Approximate values from a learned model for materials that may not exist (not first-principles results):

compound, symmetry, functional, remark, result
Mn₆Sn₆Ti, P6/mmm, ML-r²SCAN, -, maximum on-site magnetic moment 3.6 μB
Ga₂Mg₃Pb₂Zr, Pm3̄m, ML-r²SCAN, -, cohesion energy 2.9 eV per atom
Ca2Ir3Ga5, Ibam, ML-r²SCAN, -, Im ε_inter at ħω = 2 eV 16
Co₄O₁₃Sc₆, Pc, ML-r²SCAN, -, max. coupling kt² 0.2 %
Sr2Ca14BeZn7P16, R-3, ML-HSEsol, -, ρ 3.2 g/cc
Cu (111)/anatase-structured TiO₂ (101) interface, -, ML-r²SCAN+rVV10, this method failed a lab check, "min(W_sep, 2γ_metal) 0.8 J/m2"
Mn₈Zr, I4/mmm, ML-r²SCAN, -, absorptive part ε_2 of the interband dielectric function averaged from 800 to 2500 nm 36
IrLaRuSi₂, I4̄m2, ML-r²SCAN, "probably metallic, and in good metals electrons carry most of the heat", minimum phonon thermal conductivity 1.0 W m-1 K-1